Machine-learning estimates, not calculations

According to ML-predicted HSE06, a Nb_Hf substitution next to substitutional Nb on the Hf sublattice in monoclinic HfO2 [P21/c] (remark: shallow levels aren't counted) has a transition level below conduction band (+2/+1) of 2.18 eV. At the estimated HSE06 level, interstitial Li paired with an extra, interstitial O atom in β-Ga2O3 (remark: shallow levels aren't counted) shows a +2/+1 thermodynamic level below the CBM of 3.21 eV. At the estimated HSE06 level, the Sb_Ga-Sn_Zn pair in InGaZnO4 [P2/m] (an ordered alloy) (remark: shallow levels aren't counted) shows a depth of the +3/+2 level below the CBM of 0.41 eV. At the ML-HSE06 level, substitutional Cl on the O site adjacent to one Mo atom in place of a host Zn atom in wurtzite ZnO (remark: shallow levels aren't counted) shows a +4/+3 thermodynamic level below the CBM of 2.07 eV. At the ML-estimated HSE06 level, the Al_Ga-F_P complex in zinc-blende GaP [F-43m] (remark: shallow levels aren't counted) shows a +2/+1 thermodynamic level below the CBM of 1.32 eV. According to surrogate HSE06, Ga substituting for O next to La on the Hf site in HfZrO4 [Pc] (an ordered alloy) (remark: shallow levels aren't counted) has a 0/-1 level below the conduction band minimum of 2.32 eV. According to ML-estimated HSE06, scandium replacing a silicon atom paired with an extra, interstitial lithium atom in 4H-SiC (remark: shallow levels aren't counted) has a E_C − ε(+1/0) of 3.02 eV. At the surrogate HSE06 level, Ca in place of one Sn atom next to interstitial Na in rutile SnO2 [P42/mnm] (remark: shallow levels aren't counted) shows a 0/-1 thermodynamic level below the CBM of 2.04 eV. At the ML-HSE06 level, the Te_F-F_i pair in fluorite CaF2 (remark: shallow levels aren't counted) shows a transition level below conduction band (+5/+4) of 9.2 eV. At the surrogate HSE06 level, interstitial Fe in the first coordination shell of In on the Ga sublattice in wurtzite GaN [P63mc] (remark: shallow levels aren't counted) shows a +2/+1 level below the conduction band minimum of 2.32 eV. According to ML-HSE06, a complex of a Lu atom occupying a Be site and a V_Be vacancy in wurtzite BeO [P63mc] (remark: shallow levels aren't counted) has an energy of the +2/+1 transition below the conduction band bottom of 9.17 eV. At the ML-predicted HSE06 level, the Na_Al-Re_Al complex in α-Al2O3 (remark: shallow levels aren't counted) shows a CBM-referenced depth of ε(-2/-3) of 0.69 eV. According to ML-predicted HSE06, the Nb_Si-S_O complex in α-quartz SiO2 [P3221] (remark: shallow levels aren't counted) has a +2/+1 level below the conduction band minimum of 7.19 eV. According to ML-estimated HSE06, the Ca_In substitutional defect paired with As on the In sublattice at nearest-neighbour distance in zinc-blende InP (remark: shallow levels aren't counted) has a distance of the 0/-1 level below the conduction band of 0.19 eV. At the ML-HSE06 level, a single Cu interstitial next to Ga substituting for Sb in zinc-blende GaSb (remark: shallow levels aren't counted) shows a 0/-1 thermodynamic level below the CBM of 0.71 eV. At the ML-estimated HSE06 level, one Al atom in place of a host In atom and the Be_In substitutional defect side by side in bixbyite In2O3 (remark: shallow levels aren't counted) shows a depth of the +1/0 level below the CBM of 1.61 eV.